(01-1) Pd2Zn3AlMg4Hf5 surface (#2) by ML-r2SCAN -> surface energy σ 1.52 J m⁻²
(10-1) Ti3Zn2O8 surface (#14) by ML-r2SCAN -> surface energy σ 0.98 J m⁻²
(100) ScBi3Te6 surface (#11) by ML-r2SCAN+rVV10 -> surface energy σ 0.30 J m⁻²
Cs10TaAsS8Cl4 (Imm2), (100) surface by ML-r2SCAN -> surface energy σ 0.16 J m⁻²
(201) Ag2Mg4Sr surface (#136) by ML-r2SCAN+rVV10 -> surface energy σ 0.89 J m⁻²
CsPrMnTe3 (Cmcm), (110) surface by ML-r2SCAN+rVV10 -> surface energy σ 0.40 J m⁻²
(31-2) HfScBaAsSe3 surface (#14) by ML-r2SCAN -> surface energy σ 0.49 J m⁻²
(10-12) ordered Mg1.5Zn0.5Te surface (#164) by ML-r2SCAN -> surface energy σ 0.32 J m⁻²